{"formula": "scandium tantalum zirconium nitride (Sc₃TaZr₂N₆)", "sg": "No. 12", "xc": "ML-r²SCAN", "stiffness matrix element C11 [GPa]": 485}
{"formula": "Sc2W3O12", "sg": "Pbcn", "xc": "ML-r²SCAN", "splitting of the top two valence bands [eV]": 0.001}
{"formula": "strontium platinum germanide (Sr₂Pt₅Ge₄)", "sg": "No. 69", "xc": "ML-r²SCAN", "E_coh [eV/atom]": 5.08}
{"formula": "intermetallic Y₂Pd₄InTa", "sg": "No. 164", "xc": "ML-r²SCAN", "real part of the relative permittivity at 633 nm": -1.3}
{"formula": "intermetallic IrCu₅Mg₆", "sg": "No. 71", "xc": "ML-r²SCAN", "stiffness matrix element C12 [GPa]": 76}
{"formula": "MgS₆Si₂Sr", "sg": "No. 15", "xc": "ML-r2SCAN shifted to the HSE06 gap", "birefringence at 589 nm": 0.052}
{"formula": "lithium gallium aluminum selenide (Li₂GaAlSe₄)", "sg": "No. 121", "xc": "ML-r²SCAN", "largest piezoelectric energy harvesting (PEH) figure of merit [GPa]": 0.27}
{"formula": "yttrium scandium aluminum fluoride (Y₃Sc₂AlF₁₈)", "sg": "No. 148", "xc": "ML-r²SCAN", "θD (from mean phonon frequency) [K]": 551}
{"formula": "Cu2MgGeSe4", "sg": "I-42m", "xc": "ML-r²SCAN", "stiffness matrix element C11 [GPa]": 85}
{"formula": "intermetallic Sr₂LiGa", "sg": "No. 11", "xc": "ML-r²SCAN", "stiffness matrix element C66 [GPa]": 13.1}
{"formula": "barium magnesium telluride (Ba₅Mg₃Te₈)", "sg": "No. 11", "xc": "ML-r2SCAN+rVV10", "highest phonon frequency ω_max [cm^-1]": 303}
{"formula": "Cl₅Fr₂OW (101) surface", "sg": "No. 62", "xc": "ML-r2SCAN+rVV10", "estimated Eg(surface) [eV]": 1.62}